Rough figures, taken from calculations and perturbed at random

Q: What does approximate HSE give for Ga on Al's site next to a vacancy of Al in α-Al2O3 [R-3c] (remark: Ga_Al–v_Al can rearrange into a lower defect; v_Al can rearrange into a lower defect)?
A: The binding energy of the complex (Ga_Al (q = 0) + V_Al (q = 0) ⇌ (Ga_Al–V_Al) (q = 0), positive means attraction) is 0.28 eV.

Q: What does approximate HSE give for the Se-Se pair (Se_Si–Se_Si) in diamond cubic silicon [Fd3̄m]?
A: The binding energy of the complex (neutral pair from neutral constituents, positive means attraction) is 1.69 eV.